Calculated results with some random noise added

{"compound": "monoclinic ZrO2", "space_group": "P21/c", "system": "vacancy on the O site", "method": "approximate HSE06", "+2/+1 level relative to the VBM [eV]": 3.87}
{"compound": "BN", "system": "interstitial Sn atom in the +2 charge state, hexagonal", "method": "approximate r2SCAN", "migration enthalpy (within the (0 0 1) plane) [eV]": 0.09}
{"compound": "wurtzite AlN", "system": "C on N's site next to C on N's site", "method": "approximate HSE06", "energy lowering upon pairing, C_N(0) + C_N(0) → C_N–C_N(0) [eV]": 0.5}
{"compound": "SiC", "space_group": "F-43m", "system": "+2 state of mobile interstitial S, 3C", "method": "approximate r2SCAN", "long-range migration barrier (in all three dimensions) [eV]": 2.73}
{"compound": "alpha-GaN", "system": "B_Ga-Fe_Ga pair", "method": "approximate HSE06", "transition level above valence band (+1/0) [eV]": 0.41}
{"compound": "monoclinic HfO2", "system": "one Zr atom in place of a host Hf atom immediately neighbouring F on the O sublattice", "method": "approximate HSE06", "binding energy of the pair in charge state +1 [eV]": 0.21}
{"compound": "α-quartz SiO2", "system": "Mg_Si substitution beside substitutional F on the O sublattice", "method": "approximate HSE06", "remark": "the host may rearrange around F_O–Mg_Si(+1)", "E_C − ε(+1/0) [eV]": 6.4}
{"compound": "zinc-blende GaAs", "space_group": "F-43m", "system": "Sn on Ga's site next to a vacancy of As", "method": "approximate HSE06", "remark": "Sn_Ga–v_As(-1) can rearrange into a lower defect; Sn_Ga–v_As can rearrange into a lower defect; v_As can rearrange into a lower defect", "energy released by the reaction Sn_Ga(+1) + v_As(-1) + e⁻ → Sn_Ga–v_As(-1) [eV]": 1.56}
{"compound": "zinc-blende SiGe", "space_group": "F-43m", "system": "Ge monovacancy with the P_Ge substitutional defect as its nearest neighbour, an ordered alloy", "method": "approximate HSE06", "remark": "P_Ge–v_Ge(0) can rearrange into a lower defect; P_Ge–v_Ge can rearrange into a lower defect; v_Ge(0) can rearrange into a lower defect", "E_B (neutral) [eV]": 0.85}
{"compound": "HfZrO4", "space_group": "Pc", "system": "Ga on Hf's site next to Ta on Hf's site, an ordered alloy", "method": "approximate HSE06", "0/-1 level relative to the VBM [eV]": 4.81}
{"compound": "diamond cubic Si", "space_group": "Fd-3m", "system": "interstitial Si atom and Sb on the Si sublattice on neighbouring sites", "method": "approximate HSE06", "remark": "the host may rearrange around Sb_Si–Si_i(-1)", "stabilization energy of the pair in Sb_Si(+1) + Si_i(-1) + e⁻ → Sb_Si–Si_i(-1) [eV]": 0.73}
{"compound": "zinc-blende ZnSe", "system": "vacancy-assisted Si on Zn sites (with V_Zn) with charge 0", "method": "approximate r2SCAN", "kinetic barrier to long-range diffusion (in all three dimensions) [eV]": 2.41}
{"compound": "rock-salt MgO", "system": "Ga_Mg substitution paired with a titanium atom occupying a magnesium site", "method": "approximate HSE06", "+2/+1 level, VBM-referenced [eV]": 5.27}
{"compound": "hexagonal La2O3", "system": "complex of N at an O site and a H_i interstitial", "method": "approximate HSE06", "remark": "the host may rearrange around N_O–H_i(+6); N_O–H_i(+6) may not be converged; the host may rearrange around N_O(+5); N_O(+5) may not be converged", "defect-pair binding energy for N_O(+5) + H_i(+1) → N_O–H_i(+6) [eV]": -0.34}
{"compound": "2H-MoS2", "system": "C on S's site next to F on S's site", "method": "approximate HSE06", "complex binding energy for total charge -2 [eV]": 1.09}
{"compound": "InGaAs2", "space_group": "P-4m2", "system": "migration of interstitial phosphorus, ordered zinc-blende, charge +1", "method": "approximate r2SCAN", "long-range migration barrier (within the (0 0 1) plane) [eV]": 0.69}